ML-r2SCAN+rVV10 with HSE06 band edges predicts that bixbyite-type In2O3(110) covered by Tl(0001) has an E_c − E_F at the interface of -0.12 eV.
ML-HSE06 gives interstitial oxygen (O_i) in Li2Se2O7 (space group P-1, triclinic) (remark: further charges may be stable) a (0/1+) defect level above the top of the valence band of 2.01 eV.
ML-r2SCAN gives YPt3 on SiGe(001) a specific interfacial energy of -0.35 J/m2.
ML-r2SCAN+rVV10 with HSE06 band edges gives polar orthorhombic hafnia-type ZrO2(110) covered by Na(110) an E_c − E_F at the interface of 1.05 eV.
ML-r2SCAN gives La8FeNi2 (space group C2/m) an intraband plasma frequency of 2.07 eV.
ML-HSE06 predicts that an arsenic-on-aluminum antisite defect (As_Al) in ordered Al0.875Ga0.125As (space group F-43m, cubic) (remark: further charges may be stable) has a (0/1+) defect level above the top of the valence band of 1.09 eV.
ML-r2SCAN predicts that non-crystalline Ta73Al27 (remark: a learned potential made the glass; the modulus is about 15% above a fully relaxed glass's) has a Young's modulus of elasticity of 158 GPa.
ML-r2SCAN with HSE06's shift gives glassy (SiO2)0.824(Al2O3)0.153(B2O3)0.024 (remark: a learned potential made the glass; this method failed a lab check) a predicted optical band gap (Tauc) of 6.82 eV.
ML-HSE06 with spin–orbit coupling gives a ZnS0.5625Se0.125Te0.3125/ZnS1−xSex (x = 0.75) heterostructure, strained to GaAs (001) (remark: this method failed a lab check) an E_v(first layer) - E_v(second layer) of 0.44 eV.
ML-HSE06 predicts that CoF2 (space group P21/c, monoclinic) has an electronic contribution to the dielectric constant of 2.40.
ML-r2SCAN gives Fe in Cu at 800 K a free energy of grain boundary segregation of -0.14 eV.
ML-r2SCAN+rVV10 gives Ca3SnI2 (space group R-3, rhombohedral) a predicted energy gap of 0.76 eV.
ML-r2SCAN+rVV10 predicts that LiYF4(101) covered by Pb(111) (remark: this method failed a lab check) has a W_sep of 0.27 J/m2.
ML-r2SCAN gives AgO (space group P21/c, monoclinic) a formation energy of -0.14 eV per atom.
ML-r2SCAN+rVV10 gives CsMg4Bi2Sb (space group P4/mmm, tetragonal) an effective mass of a hole (m*_h) of 0.58 mₑ.
ML-PBEsol gives AgYb (space group Fd-3m, cubic) a G-modulus of 21.3 GPa.